Surrogate-model predictions

surrogate r²SCAN+rVV10 run on Fm-3m Al (111) on top of I4/mcm Ta2Si (101) finished: work of separation W_sep = 3.45 J/m2
surrogate r²SCAN+rVV10 run on I4/mmm HfH2 (101) on top of P63/mmc V2AlC (10-10) finished: work of separation W_sep = 2.05 J/m2
surrogate r²SCAN+rVV10 run on CaCO3 (10−14)/La (001) interface (remark: this method failed a lab check: a work of adhesion's change between two substrates) finished: work of separation W_sep = 0.61 J/m2
surrogate r²SCAN+rVV10 run on Pm-3m LuPd (110) on top of Fm-3m BaF2 (111) (remark: this method failed a lab check: work of separation) finished: work of separation W_sep = 0.94 J/m2
surrogate r²SCAN+rVV10 run on MoN (10−11)/Be (0001) interface (remark: this method has passed no lab check, and failed one on pairs that react) finished: work of separation W_sep = 3.39 J/m2
surrogate r²SCAN+rVV10 run on P63/mmc V2GaC(0001) on P63/mmc TaS2(0001) finished: work of separation W_sep = 3.26 J/m2
surrogate r²SCAN+rVV10 run on Si-terminated W5Si3 (110)/CuPd (110) interface (remark: this method has passed no lab check, and failed one on pairs that react) finished: work of separation W_sep = 3.57 J/m2
surrogate r²SCAN+rVV10 run on Y-terminated YB2 (11−21)/Sr (111) interface (remark: this method has passed no lab check, and failed one on pairs that react) finished: work of separation W_sep = 1.1 J/m2
surrogate r²SCAN+rVV10 run on Pnma Ru2Si(001) on Pm-3m BaMoO3(100) finished: work of separation W_sep = 2.25 J/m2
surrogate r²SCAN+rVV10 run on Im-3m Fe(110) on Pm-3m ZrRu(111) finished: work of separation W_sep = 4.13 J/m2
surrogate r²SCAN+rVV10 run on I41md TaAs (001) on top of Pmmn Cu3Al (100) finished: work of separation W_sep = 4.14 J/m2
surrogate r²SCAN+rVV10 run on Pm-3m HfRu(100) on Pnma Ni2Si(100) finished: work of separation W_sep = 5.1 J/m2
surrogate r²SCAN+rVV10 run on P4/nmm Ta2Se(001) on Pm-3m SrHg(110) finished: work of separation W_sep = 0.99 J/m2
surrogate r²SCAN+rVV10 run on Pm-3m SrTl (111) on top of R-3c Ga2O3 (0001) (remark: this method failed a lab check: work of separation) finished: work of separation W_sep = 1.85 J/m2
surrogate r²SCAN+rVV10 run on P63/mmc Pm(0001) on P-31m SrSb2O6(11-20) (remark: this method failed a lab check: work of separation) finished: work of separation W_sep = 3.92 J/m2
surrogate r²SCAN+rVV10 run on I4/mmm WSi2 (110) on top of I4/mmm Gd2BiO2 (103) finished: work of separation W_sep = 1.84 J/m2
surrogate r²SCAN+rVV10 run on Pnma SnS (100) on top of F-43m AlSb (111)A finished: work of separation W_sep = 0.47 J/m2
surrogate r²SCAN+rVV10 run on P-3m1 SnS2(0001) on P63/mmc WS2(0001) finished: work of separation W_sep = 0.27 J/m2
surrogate r²SCAN+rVV10 run on graphite-type C (0001)/Ti (0001) interface (remark: this method failed its lab check) finished: work of separation W_sep = 1.79 J/m2
surrogate r²SCAN+rVV10 run on Pnma PtGe(101) on Im-3m V(110) finished: work of separation W_sep = 4.29 J/m2
surrogate r²SCAN+rVV10 run on Fd-3m ZrMo2(100) on Pnnm CuSe2(101) finished: work of separation W_sep = 4.32 J/m2
surrogate r²SCAN+rVV10 run on N-terminated tungsten carbide-type TaN (10−12)/Ru (0001) interface (remark: this method has passed no lab check, and failed one on pairs that react) finished: work of separation W_sep = 2.84 J/m2
surrogate r²SCAN+rVV10 run on I4/mcm CoSn2 (110) on top of R-3m Ba2PCl (01-12) (remark: this method failed a lab check: work of separation) finished: work of separation W_sep = 0.96 J/m2
surrogate r²SCAN+rVV10 run on P-3m1 Sb2Te (0001) on top of R-3m Al4C3 (0001) (remark: this method failed a lab check: work of separation) finished: work of separation W_sep = 0.42 J/m2
surrogate r²SCAN+rVV10 run on P21/m ZrTe3 (001) on top of Fm-3m Rb2Se (110) (remark: this method failed a lab check: work of separation) finished: work of separation W_sep = 0.38 J/m2
surrogate r²SCAN+rVV10 run on Fm-3m TiN (100) on top of Fm-3m ZrB12 (110) finished: work of separation W_sep = 2.31 J/m2
surrogate r²SCAN+rVV10 run on Cmcm NbB(010) on P63/mmc Ta4AlC3(0001) finished: work of separation W_sep = 4.77 J/m2
surrogate r²SCAN+rVV10 run on P4/mcc NbTe4(100) on P41212 Ti5Si4(101) finished: work of separation W_sep = 1.83 J/m2
surrogate r²SCAN+rVV10 run on F-43m AlP (110) on top of Pnma LaScO3 (100) finished: work of separation W_sep = 2.03 J/m2
surrogate r²SCAN+rVV10 run on R-3 Mo3Te4 (10-11) on top of Fm-3m LiCl (100) (remark: this method failed a lab check: work of separation) finished: work of separation W_sep = 0.31 J/m2
surrogate r²SCAN+rVV10 run on Fd-3m Bi2Ru2O7 (100) on top of I4/mmm CaO2 (001) (remark: this method failed a lab check: work of separation) finished: work of separation W_sep = 1.36 J/m2
surrogate r²SCAN+rVV10 run on C2/c Ta2O5 (111) on top of Cmc21 Si2N2O (110) finished: work of separation W_sep = 2.09 J/m2